Estimates for ideal, clean interfaces

compound & functional & remark & interfacial work of separation [J m-2] \\
\hline
tetragonal MoSi$_{2}$(101)/hexagonal WSe$_{2}$(0001) stack & ML-estimated r2SCAN+rVV10 & this method failed a lab check: work of separation & 0.43 \\
orthorhombic MgTi$_{2}$O$_{5}$(110)/HfO$_{2}$(010) (Pbca) stack & ML-estimated r2SCAN+rVV10 & - & 1.99 \\
A15 Cr$_{3}$Si(110)/rutile IrO$_{2}$(100) stack & ML-estimated r2SCAN+rVV10 & - & 6.39 \\
monoclinic Co$_{2}$Al$_{9}$(101)/trigonal PtS$_{2}$(0001) stack & ML-estimated r2SCAN+rVV10 & this method failed a lab check: work of separation & 1.48 \\